Machine-learning estimates, not calculations

With ML-estimated r2SCAN+rVV10, we obtain for the P63/m Ti3Se4(10-10)/Pnma nickel germanide (011) interface a work of separation of 1.44 J m⁻².
With ML-estimated r2SCAN+rVV10, we obtain for the P63/mmc chromium aluminum carbide (0001)/P-421m AgYTe2(101) interface (remark: this method failed a lab check: work of separation) a work of separation of 2.19 J m⁻².